Surrogate-model predictions

We ran estimated HSE06 on the Zn_Ga substitutional defect paired with the Fe interstitial at nearest-neighbour distance in wurtzite GaN (remark: shallow levels aren't counted) and found that its +1/0 level relative to the VBM is 1.54 eV.

When a nearest-neighbor pair of substitutional Mg on the Hf sublattice and K replacing a Hf atom in monoclinic HfO2 in P21/c is calculated with ML-estimated HSE06 (remark: shallow levels aren't counted), the location of ε(0/-1) above the valence band edge is 1.02 eV.

When P substituting for Zr and substitutional La on the Zr site side by side in HfZrO4 in Pc (an ordered alloy) is calculated with surrogate HSE06 (remark: shallow levels aren't counted), the thermodynamic 0/-2 level above the valence band is 4.54 eV.

We ran ML-estimated HSE06 on C substituting for O next to Li replacing an Al atom in α-Al2O3 (remark: shallow levels aren't counted) and found that its 0/-2 ionization level above the VBM is 4.1 eV.

We ran ML-estimated HSE06 on a complex of the Sc_C substitutional defect and a single N atom replacing C at nearest-neighbour separation in 4H-SiC in P63mc (remark: shallow levels aren't counted) and found that its +1/0 thermodynamic level (from VBM) is 1.26 eV.